Estimates for ideal, clean interfaces

formula & theory & ideal work of separation [J/m^2] \\
\hline
cubic CsAu(110)/tetragonal SrS2(112) & estimated r2SCAN+rVV10 & 0.77 \\
C49 ZrSi2(001)/tetragonal Y2BiO2(101) & estimated r2SCAN+rVV10 & 1.33 \\